Estimates for ideal, clean interfaces

Formula & Method & Remark & Ideal work of separation [J m⁻²] \\
\hline
Fd-3m HfMo2(100) on P-3m1 CaMg2As2(0001) & ML-estimated r2SCAN+rVV10 & this method failed a lab check: work of separation & 2.38 \\
Fm-3m TbAs (100) with a P-6m2 TaN (11-20) overlayer & ML-estimated r2SCAN+rVV10 & - & 2.2 \\
Fm-3m Ir2P (110) with a Cmcm ScGe2 (010) overlayer & ML-estimated r2SCAN+rVV10 & - & 3.67 \\
P63/mmc Ta2GaC(0001) on Fm-3m NbN(100) & ML-estimated r2SCAN+rVV10 & - & 3.29 \\
MgB2 (10−11) (aluminium diboride structure)–Be (0001) interface & ML-estimated r2SCAN+rVV10 & this method has passed no lab check, and failed one on pairs that react & 2.6 \\
Pm-3m KZnF3 (100) with an I4/mmm Th2N2Te (102) overlayer & ML-estimated r2SCAN+rVV10 & - & 1.46 \\
I4/mcm TlSe(100) on P-3m1 Pr2O2Se(0001) & ML-estimated r2SCAN+rVV10 & - & 0.68 \\
P6222 TaGe2 (0001) with a P4/mmm NbRu (110) overlayer & ML-estimated r2SCAN+rVV10 & - & 4.11 \\
I4/mcm Ta2Ni (211) with a Pm-3m CoAl (110) overlayer & ML-estimated r2SCAN+rVV10 & - & 4.48 \\
Pbca HfO2 (010) with a P6/mmm TiB2 (0001) overlayer & ML-estimated r2SCAN+rVV10 & this method failed a lab check: work of separation & 3.55 \\
I4/mmm Ba2ZnN2 (101) with an I-4 Ni3P (110) overlayer & ML-estimated r2SCAN+rVV10 & this method failed a lab check: work of separation & 0.8 \\
P63/mmc Ru (10-10) with a Pbcn Mo2C (101) overlayer & ML-estimated r2SCAN+rVV10 & - & 4.82 \\
P21/m TaSe3(10-1) on Pm-3m VTc(111) & ML-estimated r2SCAN+rVV10 & - & 2.33 \\
Pnma SrZnO2 (100) with a P-3m1 AgScSe2 (0001) overlayer & ML-estimated r2SCAN+rVV10 & - & 1.04 \\
Si3N4 (10−10) (β-silicon nitride structure)–Ni (001) interface & ML-estimated r2SCAN+rVV10 & this method failed its lab check & 3.02 \\
C2/m As2Te3(100) on I4/mmm Ba2SnO4(001) & ML-estimated r2SCAN+rVV10 & - & 0.25 \\
Fm-3m Ir(110) on Fm-3m Rb2Se(110) & ML-estimated r2SCAN+rVV10 & this method failed a lab check: work of separation & 1.39 \\
P-3m1 Ti2O(0001) on P-3m1 AgScSe2(10-10) & ML-estimated r2SCAN+rVV10 & this method failed a lab check: work of separation & 2.74 \\
Im-3m Nb(100) on P-3m1 TiSe2(0001) & ML-estimated r2SCAN+rVV10 & - & 2.47 \\
Fm-3m SrS (100) with a P4/mmm TiAlN2 (001) [rock salt (100)] overlayer & ML-estimated r2SCAN+rVV10 & this method failed a lab check: work of separation & 0.81 \\
Pmn21 Cu2ZnSiS4 (010) with a P63/mmc MoTe2 (0001) overlayer & ML-estimated r2SCAN+rVV10 & - & 0.37 \\
Cmcm InI (010) with a P213 CoSi (110) overlayer & ML-estimated r2SCAN+rVV10 & this method failed a lab check: work of separation & 0.72 \\
Pm-3m TbZn(111) on P-6m2 GaSe(0001) & ML-estimated r2SCAN+rVV10 & this method failed a lab check: work of separation & 1.84 \\
P21/m HfTe3 (001) with a Pbcn FeAl3Si2 (001) overlayer & ML-estimated r2SCAN+rVV10 & - & 0.96 \\
Immm LiC (101) with a Fm-3m HgF2 (111) overlayer & ML-estimated r2SCAN+rVV10 & - & 0.86 \\
Fm-3m Pb (111) with a Pm-3m TbZn (100) overlayer & ML-estimated r2SCAN+rVV10 & - & 1.98 \\
Fm-3m NaCl (110) with a P42/mnm SnO2 (110) overlayer & ML-estimated r2SCAN+rVV10 & - & 0.77 \\
Pnma Ca2Sn (100) with a Fm-3m NbC (100) overlayer & ML-estimated r2SCAN+rVV10 & this method failed a lab check: work of separation & 0.93 \\
Im-3m Na (110) with an I4/mmm Pt2Si (112) overlayer & ML-estimated r2SCAN+rVV10 & - & 1.96 \\
C2/c NdNbO4 (22-1) with a R-3m Pt3Te4 (0001) overlayer & ML-estimated r2SCAN+rVV10 & this method failed a lab check: work of separation & 0.52 \\
P41212 Ti5Si4 (101) with an I4/m Ta4N5 (001) overlayer & ML-estimated r2SCAN+rVV10 & - & 2.65 \\
P63/mmc V2AlC (10-10) with an Im-3m Li (110) overlayer & ML-estimated r2SCAN+rVV10 & - & 1.72 \\